These calculated values have been blurred a little, so none is exact.

The hole barrier from the lower sheet into the upper that approximate r²SCAN+rVV10 with HSE06 band edges assigns to a BiOCl/MoSTe heterobilayer (remark: unreliable, as it has next to no gap; this method failed a lab check: barrier for holes) is 3.86 eV.
Entry for a WSTe/PtSSe heterobilayer (remark: this method failed a lab check: barrier for holes): approximate r²SCAN+rVV10 with HSE06 band edges hole barrier from the lower sheet into the upper = about -1.11 eV.
Here the hole barrier from the lower sheet into the upper for Bi2Se3 on SnSe2 (remark: this method failed a lab check: barrier for holes) is given by approximate r²SCAN+rVV10 with HSE06 band edges as -0.11 eV.
This section concerns a ScOBr/MoSe₂ heterobilayer (remark: this method failed a lab check: barrier for holes), whose hole barrier from the lower sheet into the upper in approximate r²SCAN+rVV10 with HSE06 band edges is 3.15 eV.
The approximate r²SCAN+rVV10 with HSE06 band edges value of the hole barrier from the lower sheet into the upper for Mo0.25W0.75Te2 on HfSSe (remark: unreliable, as it has next to no gap; this method failed a lab check: barrier for holes) is about -1.1 eV.
The predicted hole barrier from the lower sheet into the upper for MoS2 on WSe2 (remark: this method failed a lab check: barrier for holes), using approximate r²SCAN+rVV10 with HSE06 band edges, is 0.95 eV.
Going by approximate r²SCAN+rVV10 with HSE06 band edges, the hole barrier from the lower sheet into the upper for a BiTeI/BiTeCl heterobilayer (remark: this method failed a lab check: barrier for holes) should be -1.0 eV.
With exchange and correlation described by approximate r²SCAN+rVV10 with HSE06 band edges, the hole barrier from the lower sheet into the upper for SnSe2 on SnS2 (remark: this method failed a lab check: barrier for holes) is about -1.0 eV.
The approximate r²SCAN+rVV10 with HSE06 band edges hole barrier from the lower sheet into the upper for a CdCl₂/In2Se3-oct heterobilayer (remark: this method failed a lab check: barrier for holes) is about 2.17 eV.
In this work, the hole barrier from the lower sheet into the upper for a TiNBr/arsenene heterobilayer (remark: unreliable, as it has next to no gap; this method failed a lab check: barrier for holes) at the approximate r²SCAN+rVV10 with HSE06 band edges level is about 1.59 eV.
We report the approximate r²SCAN+rVV10 with HSE06 band edges hole barrier from the lower sheet into the upper for a CdCl₂/PbI₂ heterobilayer (remark: this method failed a lab check: barrier for holes) as about 2.03 eV.
Approximate r²SCAN+rVV10 with HSE06 band edges predicts the hole barrier from the lower sheet into the upper for BiOCl on In2Se3-oct (remark: this method failed a lab check: barrier for holes) to be about 1.08 eV.
Based on approximate r²SCAN+rVV10 with HSE06 band edges, the hole barrier from the lower sheet into the upper for a ZrNBr/phosphorene heterobilayer (remark: this method failed a lab check: barrier for holes) is estimated at about 1.47 eV.
Approximate r²SCAN+rVV10 with HSE06 band edges puts the hole barrier from the lower sheet into the upper for MoSTe on phosphorene (remark: this method failed a lab check: barrier for holes) at -0.3 eV.
Note on a PtSeTe/SnS₂ heterobilayer (remark: unreliable, as it has next to no gap; this method failed a lab check: barrier for holes): hole barrier from the lower sheet into the upper with approximate r²SCAN+rVV10 with HSE06 band edges is about -2.23 eV.
The approximate r²SCAN+rVV10 with HSE06 band edges prediction for the hole barrier from the lower sheet into the upper of a MoSe₂/Bi₂Te₃ heterobilayer (remark: this method failed a lab check: barrier for holes) is about 0.15 eV.
